Calculated results with some random noise added

| Formula | Case | Method | Remark | Result |
|---|---|---|---|---|
| m-HfO2 | Ca on Hf's site | approximate HSE06 | the host may rearrange around Ca_Hf(0) | transition level above valence band (0/-2) 1.27 eV |
| monoclinic ZrO2 | C on O's site next to Sr on Zr's site | approximate HSE06 | - | (-2/-4) level measured from the valence band maximum 3.83 eV |